Approximate values from a learned model for known or invented materials (not calculations)

With an ML model of a dielectric-dependent hybrid + SOC, we obtain for β-Ga₁.₂₅Al₀.₇₅O₃/β-Sc₂O₃ on a (−201) β-AlIn₀.₂₅Ga₀.₇₅O₃ substrate (remark: this method failed a lab check) a hole barrier from the first layer into the second of -0.2 eV.
Calculations on CaTiO₃/AgNbO₃ on a (001) LaGaO₃ substrate with an ML model of a dielectric-dependent hybrid + SOC (remark: this method failed a lab check) yield a hole barrier from the first layer into the second of -0.9 eV.
Calculations on CaSnO₃/SrTi₀.₇₅Hf₀.₂₅O₃ on a (001) PbSnO₃ substrate with an ML model of a dielectric-dependent hybrid + SOC (remark: this method failed a lab check) yield a hole barrier from the first layer into the second of -0.8 eV.
Calculations on YSc₀.₅Al₀.₅O₃/CaSnO₃ on a (001) SrTiO₃ substrate with an ML model of a dielectric-dependent hybrid + SOC (remark: this method failed a lab check) yield a hole barrier from the first layer into the second of 0.7 eV.